Estimated by a model fitted to DFT

crystal	method	remark	work of separation [J/m²]
cubic GeTe(100) on BeTe(100)	estimated r2SCAN+rVV10	-	0.4
Pm-3m YPt3(111) on Pm-3m Ti3AlC(100)	estimated r2SCAN+rVV10	-	3.6
Ce(001) on top of Si-terminated W5Si3-type W5Si3(110)	estimated r2SCAN+rVV10	this method has passed no lab check, and failed one on pairs that react	2.9
Ga(111) on W2C(111)	estimated r2SCAN+rVV10	-	3.6
Ag(100) on NbAs(001)	estimated r2SCAN+rVV10	-	2.7
P21/c Pd7Se2(001) on F-43m GaAs(110)	estimated r2SCAN+rVV10	this method failed a lab check: work of separation	1.6
I4/mmm TiGa3(112) on F-43m SiGe(110)	estimated r2SCAN+rVV10	this method failed a lab check: work of separation	2.2
TlInS2(10-12) on BaO(100)	estimated r2SCAN+rVV10	-	0.5
ScAl3(110) on Mo2B(001)	estimated r2SCAN+rVV10	-	3.7
FeAs2(001) on AlN(10-10)	estimated r2SCAN+rVV10	-	1.8
P63/mmc BaNiO3(10-10) on R-3m MgB9N(0001)	estimated r2SCAN+rVV10	-	1.8
Pm-3m ZrRu(110) on I4/mcm TiSb2(110)	estimated r2SCAN+rVV10	-	2.8
I41/amd Mo2N(001) on Pm-3m CsCl(100)	estimated r2SCAN+rVV10	this method failed a lab check: work of separation	0.7
TaSi2(10-10) on BaPd(010)	estimated r2SCAN+rVV10	-	1.8
Mo(100) on CaWO4(001)	estimated r2SCAN+rVV10	this method failed a lab check: work of separation	1.8
CuGaS2(110) on SiC(110) [F-43m]	estimated r2SCAN+rVV10	-	1.8
AgCuS(110) on PbS(110)	estimated r2SCAN+rVV10	-	0.7
Nb5Te4(110) on Ni2B(110)	estimated r2SCAN+rVV10	-	2.1
In(110) on AuSn4(001)	estimated r2SCAN+rVV10	-	1.1
P42/mnm RuO2(100) on Fm-3m Ir(100)	estimated r2SCAN+rVV10	-	2.8
YIr2(111) on LaSb(100)	estimated r2SCAN+rVV10	-	2.2
AcH2(111) on YOF(0001)	estimated r2SCAN+rVV10	this method failed a lab check: work of separation	0.7
BiGaO3(100) on HfO2(010) [Pbca]	estimated r2SCAN+rVV10	-	2.2
MoN(11-20) on Mg2NF(101)	estimated r2SCAN+rVV10	this method failed a lab check: work of separation	1.4
monoclinic MoO2(010) on ZrIr3(111)	estimated r2SCAN+rVV10	-	2.8
Nb4AlC3(0001) on Co2Al9(101)	estimated r2SCAN+rVV10	-	4.2
MgAg(111) on Co2MnGe(110)	estimated r2SCAN+rVV10	-	2.4
PdGe(111) on NdHg(110)	estimated r2SCAN+rVV10	-	2.3
InBi(001) on VNi3(001)	estimated r2SCAN+rVV10	-	1.6
YPd3(111) on BiTaO4(010)	estimated r2SCAN+rVV10	this method failed a lab check: work of separation	1.8
Pt2B(0001) on K(111)	estimated r2SCAN+rVV10	-	1.7
Pb(111) on TaS2(0001)	estimated r2SCAN+rVV10	-	0.9